## amorphous Si35Hf25Al24Ti16 oxide
ML-r²SCAN+rVV10 results
remark: a learned potential made the glass
ΔE_f: -3.24 eV atom⁻¹